ML-HSE06 with spin–orbit coupling gives the interface of GaSb with In0.375Al0.625As0.6875Sb0.3125 grown on InP(001) (remark: this method failed a lab check) a band offset CBM(second layer) − CBM(first layer) of -0.1 eV.

ML-DFT (r2SCAN) predicts that the (20-5) surface plane of monoclinic CaMoO4 in C2/m, No. 12 (from the bulk band edges) has an ionization energy of 7.5 eV.

ML-r2SCAN+rVV10 gives rhombohedral Tl2SbVO6 in R-3, No. 148 a bulk elastic modulus of 74 GPa.

ML-r2SCAN+rVV10 gives the (0001) surface of Sc4GeTe4 in R-3m a work function of 5.6 eV.

ML-DFT (r2SCAN) gives monoclinic Y4GeAsSe2 in P2/m, No. 10 an E_form of -1.8 eV atom⁻¹.

ML-r2SCAN+rVV10 with HSE06 band edges gives a Tb-for-Cd substitution (TbCd) in tetragonal Mg2CdZnSe4 in I-42m, No. 121 (growth conditions giving the lowest defect formation energy) (remark: further charges may be stable) a formation energy for EF in the middle of the band gap of 0.7 eV.

ML-r2SCAN+rVV10 with HSE06 band edges predicts that Sb2Se3(100) with a TaRu(101) overlayer (remark: this method failed a lab check) has a Schottky barrier height for electrons of 0.6 eV.

ML-hybrid DFT (HSE06) gives Co3P in P-3m1 a predicted energy gap of 0.0 eV.

ML-hybrid DFT (HSE06) gives the (310) surface plane of monoclinic Nd2O2(TeO4) in C2/c, No. 15 (from the bulk band edges) (remark: 4f levels left out) an ionization energy of 7.5 eV.

ML-evGW0 predicts that tetragonal AgMo2SbO8 in I-4, No. 82 has a predicted energy gap of 3.2 eV.

ML-DFT (r2SCAN) predicts that the (001) surface plane of monoclinic Lu2ZrO5 in P21/c, No. 14 has an ionization energy of 6.3 eV.

an ML model of a dielectric-dependent hybrid with spin–orbit coupling gives the interface of KTaxSb1−xO3 (x = 0.5) with KNbO3 grown on NaTa0.25Sb0.75O3(001) (remark: this method failed a lab check) a band offset VBM(first layer) − VBM(second layer) of -0.6 eV.